Crystal, Space group, Theory, Interband ε2 averaged over 800–2500 nm
rhombohedral Ca3 In1 Pd8, R3m, ML-r²SCAN, 44
tetragonal Ir1 P4 Pd3 Y2, P4mm, ML-r²SCAN, 29
monoclinic Au3 Mn1 Zn1, P2_1/m, ML-r²SCAN, 43
tetragonal Cu4 In1 Zn8, I4/mmm, ML-r²SCAN, 86
trigonal Ga24 Ge6 In3 Mg6 Sc1, P-3m1, ML-r²SCAN, 90
tetragonal C8 Nb3 Sc2 Y4, I4/mmm, ML-r²SCAN, 16
Ba2Ge2Sb3, C2/m, ML-r²SCAN, 12
Pd6Au5Si, Immm, ML-r²SCAN, 36
tetragonal Ir4 Mg2 Rh1 Sc2, I4/mmm, ML-r²SCAN, 39
tetragonal Ni4 P2 Sb1 Sn3, P-4m2, ML-r²SCAN, 34
trigonal Ba1 Bi8 O1, P-3m1, ML-r²SCAN, 36
trigonal Fe2 Ir9 Ni12 Y3, P-3m1, ML-r²SCAN, 59
rhombohedral Pd9 Sn2 Sr1, R-3m, ML-r²SCAN, 48
tetragonal Ca1 Ho1 P2, P4/nmm, ML-r²SCAN, 7
trigonal Co6 Fe15 Pd6 Rh9 Zn4, P3m1, ML-r²SCAN, 37
trigonal Au2 C1 N1 Zr4, P-3m1, ML-r²SCAN, 34
YZn3Si, I4mm, ML-r²SCAN, 27
tetragonal Cu4 Ge4 Nb4 Ti1, I4/m, ML-r²SCAN, 38
tetragonal Ca1 Pd5 Y4, P4/mmm, ML-r²SCAN, 18
Li4CaZn2, Cmmm, ML-r²SCAN, 26
cubic Cu1 Pt1 Ti2, Fm-3m, ML-r²SCAN, 42
tetragonal B2 Ir1 Ni1 Pd1, P4/mmm, ML-r²SCAN, 27
ZrTiY14, Cmmm, ML-r²SCAN, 35
SrPdGeSe3, P21/m, ML-r²SCAN+rVV10, 6
hexagonal Pd3 Pt2 Zr3, P-62m, ML-r²SCAN, 38
tetragonal Hf2 In1, P4_2/mnm, ML-r²SCAN, 35
monoclinic Ge2 Sb1 Se3 Sn6, C2/m, ML-r²SCAN, 31
Pt8In, I4/mmm, ML-r²SCAN, 52
orthorhombic Ga1 Nd1 Rh1, Pnma, ML-r²SCAN, 38
orthorhombic Pd4 Sb1, Imma, ML-r²SCAN, 43
hexagonal Al1 Si1 Ti6, P-6m2, ML-r²SCAN, 47
rhombohedral Ba2 Ni1 Rh1 Zn6, R-3m, ML-r²SCAN, 26